Surrogate-model predictions

1. α-quartz SiO2 (P3221), Nb substituting for Si directly beside one Cu atom in an interstitial position: ML-estimated HSE06 defect-pair binding energy for Nb_Si(0) + Cu_i(+1) → Nb_Si–Cu_i(+1) 0.58 eV